Machine-learning estimates, not calculations

ML-predicted r2SCAN predicts that Ni hopping via vacancies in TiSi2 (space group Fddd) (C54, on Si's site, paired with a vacancy of Si) has a rate-limiting migration barrier of 1.15 eV.